The numbers that follow are not calculations or measurements: all are machine-learned estimates of what the specified method would give. Some random noise has been added.

For an interstitial Al atom at the interface between ScRu and Si (111) (remark: an idealized interface), the estimated DFT-r2SCAN energy of segregation (dopant at the optimal interface site minus dopant in the semiconductor) is -2.6 eV.
According to estimated DFT-HSE06, the binding energy E_b for neutral defects (isolated defects minus complex) for In-site Y neighboring In-site Mo in CuAu-I ordered In0.5Ga0.5As (an ordered alloy) equals 0.2 eV.
Turning to Br on N's site next to interstitial O in beta-Si3N4 (P63/m), the estimated DFT-HSE06 binding energy of the complex for neutral pair from neutral constituents (> 0 is attractive) amounts to about 6.2 eV.
For a system consisting of the complex formed by substitutional P on the Ge site and substitutional Se on the Si site in zinc blende SiGe (F-43m, No. 216, atomically ordered alloy), the estimated DFT-HSE06 association energy (neutral pair from neutral constituents, > 0 is attractive) is 0.86 eV.
